Neural-network predictions for real and hypothetical materials (not simulated directly):

Fe6Mn5Pt intermetallic (Cmmm) | ML-r2SCAN | width of the hyperbolic frequency range: 0.000 eV
Sr4MgAg3 intermetallic (Pmm2) | ML-r2SCAN | N(EF): 0.65 per eV per atom
lanthanum yttrium oxide (LaY7O12) (C2/c), Zr on the Y site, at the allowed chemical potentials that minimize its formation energy | ML-r2SCAN with HSE06 band edges (remark: further charges may be stable) | defect formation energy of the -1 charge state for EF at the valence band edge: 6.05 eV
sodium magnesium oxide (Na4MgO4) (P-1), (100) face, from the bulk band edges | ML-r2SCAN+U | conduction band minimum below the vacuum level: 0.74 eV
sodium zinc beryllium fluoride (NaZnBe3F9) (P-6c2), for T = 300 K | ML-r2SCAN | median group velocity of heat-carrying phonons: 2.47 km s⁻¹
GaAlRb6As2P2 (R3m) | ML-r2SCAN + SOC | spin-splitting strength α in the conduction band: 0.0767 eV Å
AlYNa2Po4 (I4/mcm) | ML-r2SCAN+rVV10 shifted to the HSE06 gap | n⊥c (λ = 589 nm): 3.77
Pt2SbTe3 (P-3m1) | ML-r2SCAN+rVV10 | visible light transmittance of a 10 nm film: 19.1 %